Calculated results with some random noise added

Within approximate HSE06, La on Hf's site next to Mg on Hf's site in o-HfO2 (Pca21) (remark: the host may rearrange around La_Hf–Mg_Hf(+2); the host may rearrange around La_Hf–Mg_Hf(+1)) is found to have a +2/+1 thermodynamic level (from VBM) of 0.44 eV.

Within approximate HSE06, a nearest-neighbor pair of a phosphorus atom occupying a carbon site and chlorine on the carbon site in 4H-SiC is found to have a charge-conserving binding energy for Cl_C(-1) + P_C(+1) → Cl_C–P_C(0) of 0.17 eV.

Nb occupying one Zr site with a single Mg atom replacing Zr as its nearest neighbour in monoclinic ZrO2 was studied in approximate HSE06, where its transition level below conduction band (-2/-3) equals 0.27 eV.

Within approximate HSE06, Mg on Al's site next to Si on Al's site in θ-Al2O3 is found to have a binding energy when E_F lies at the conduction band's bottom of 0.05 eV.